Estimates, from a fitted model

For each compound: ML-estimated linear thermal expansion coefficient [10⁻⁶/K]; ML-estimated volume per atom [Å^3]; ML-estimated elastic modulus [GPa]; ML-estimated Debye temperature [K]; ML-estimated melting point [K]
ZrH2N2: 9.9, 10.25, 107, 455, 1286
Cu₀.₁₆₈Os₀.₁Ru₀.₀₆Rh₀.₆₇₂: 8.9, 13.62, 307, 411, 1723
MoBi₆O₁₂: 13.4, 15.60, 78, 237, 1159
LiBrO₃: 43.2, 13.27, 48.0, 322, 567
TeCo₂O₆: 6.7, 10.02, 266, 574, 1539
C₀.₉₅N₀.₀₅: 8.0, 9.03, 220, 960, 1767
PdTiF₆: 23.0, 13.58, 44.6, 298, 857
MgFeSiO4: 8.0, 10.40, 170, 626, 1686